Predictions of a model fitted to DFT:

With ML-r²SCAN+rVV10, we obtain for amorphous Si31.5Ca12.9O15N40.6 (remark: a learned potential made the glass) an elastic modulus of 147 GPa. With ML-r²SCAN+rVV10, we obtain for amorphous Zn-In-Sn-Ga-O (cation ratio Zn:In:Sn:Ga = 35:28:24:13) (remark: a learned potential made the glass) an elastic modulus of 110 GPa. With ML-r2SCAN, we obtain for amorphous iron-cobalt-niobium-zirconium (68 at.% Fe, 16 at.% Co, 10 at.% Nb and 6 at.% Zr) (remark: a learned potential made the glass; the modulus is about 15% above a fully relaxed glass's) an elastic modulus of 140 GPa. Calculations on amorphous Nb80Ga20 oxide with ML-r²SCAN+rVV10 (remark: a learned potential made the glass) yield an elastic modulus of 67 GPa. Calculations on amorphous arsenic-tellurium-selenium (60 at.% As, 18 at.% Te and 22 at.% Se) with ML-r²SCAN+rVV10 (remark: a learned potential made the glass) yield an elastic modulus of 19.5 GPa. Calculations on amorphous iron-cobalt-lanthanum (49 at.% Fe, 30 at.% Co and 21 at.% La) with ML-r2SCAN (remark: a learned potential made the glass; the modulus is about 15% above a fully relaxed glass's) yield an elastic modulus of 73 GPa. With ML-r²SCAN+rVV10, we obtain for amorphous silver-germanium-tellurium (11 at.% Ag, 14 at.% Ge and 75 at.% Te) (remark: a learned potential made the glass) an elastic modulus of 25.4 GPa. With ML-r²SCAN+rVV10, we obtain for amorphous B-Pb-Na-O (cation ratio B:Pb:Na = 51:30:19) (remark: a learned potential made the glass) an elastic modulus of 35.3 GPa.